Predictions of a model fitted to DFT (not simulated directly):

BiVS4 [I41/amd] by ML-DFT (r2SCAN) (remark: without LO-TO splitting) → highest phonon wavenumber at q = 0 (without LO–TO splitting) 490 cm^-1
Co0.55Fe0.21Ta0.19B0.05 glass by ML-DFT (r2SCAN) (remark: a learned potential made the glass) → energy of formation from the elements 0.05 eV atom⁻¹
Ge [I41/amd], dilute Pd solute by ML-DFT (r2SCAN) → heat of solution with respect to the pure elemental solute -0.15 eV
Zn14Cd2Se9S7 [I-42m] by ML-DFT (r2SCAN) → r2SCAN-calculated ε_inf 6.01
Ge3Sb4 [P-43m], (110) surface, from the bulk band edges by ML-hybrid DFT (HSE06) → E_vac − E_VBM 4.74 eV
ScGa4Mo3N11 [P-1] by ML-HSE06 with spin-orbit coupling where it matters, over all directions → electron effective mass m* 1.10 mₑ
Ni4FeS4 [I-42m], (213) surface by ML-DFT (PBEsol) → E_vac − E_F 5.21 eV
BaRh2F12 [P-1] by ML-hybrid DFT (HSE06) → estimated E_gap 1.79 eV
LaScPt2Zn [I-4m2] by ML-DFT (r2SCAN) → plasma energy 3.89 eV
La2Be3Sn3Pd2 [Pm-3m] by ML-DFT-LDA → shear elastic modulus 44.8 GPa
Na2SnPbI3Cl3 [R3] by ML-r²SCAN+rVV10 → static k value 15.2
BaSr2O3 [P-3m1] by ML-DFT (r2SCAN) → static k value 23.7